* Ru(0001) coating on Ti2N(101): ML-r2SCAN+rVV10 (remark: this method failed a lab check) separation work 3.9 J/m2
* Bi2NiO4 (space group P4322, no. 95): ML-r²SCAN lattice contribution to the thermal conductivity at 300 K (directional average, single isotope per element, r2SCAN + BTE) 2.8 W/(m·K)
* Si0.75Ge0.25/In0.6875Al0.125Ga0.1875P on Si0.75Ge0.25(001): ML-HSE06 + spin-orbit coupling (remark: this method failed a lab check) conduction band offset (In0.6875Al0.125Ga0.1875P relative to Si0.75Ge0.25) 0.3 eV
* GaSb/Al0.25Ga0.75As0.75Sb0.25 heterojunction, pseudomorphic on GaSb(001): ML-HSE06 + spin-orbit coupling (remark: this method failed a lab check) valence band offset (GaSb relative to Al0.25Ga0.75As0.75Sb0.25) 0.2 eV
* ScAl3 on CdS(000-1): ML-r2SCAN with HSE06 band edges (remark: this method failed a lab check) electron barrier height 0.2 eV
* Ca2Zn8Cu3Si3Ni6Ru6 (space group Immm, no. 71): ML-PBEsol estimated band gap 0.0 eV
* Bi3Ti on amorphous Al2O3: ML-r²SCAN (remark: a learned potential made the glass) W_sep (unrelaxed) 0.3 J/m2
* Mg15CoO16 (space group P-1): ML-r2SCAN+U hole eff. mass 13 m_0
* Na3LiMo6Se8 (space group P-1, no. 2): ML-r²SCAN r2SCAN high-frequency relative permittivity 10
* K2CaThTe4 (space group P2/m, no. 10): ML-HSE06, on the structure from r2SCAN ε∞ (HSE06) 5.4
* La2Sc2PSeS2 (space group P3m1, no. 156): ML-r2SCAN+rVV10 enthalpy of formation -2.1 eV/atom
* melt-quenched amorphous SiYTaOxNy (Si:Y:Ta = 82:14:4, O:N = 50:50): ML-r2SCAN with HSE06's shift (remark: a learned potential made the glass; this method failed a lab check) estimated band gap energy by the Tauc method 4.3 eV